Estimates from a network trained on simulations for materials that may not exist (not simulated directly):

Within ML-r2SCAN meta-GGA, a-La18.3Si15.6Sc4.2O55.7N6.2 (remark: a learned potential made the glass) is found to have a ΔE_f of -3.24 eV per atom.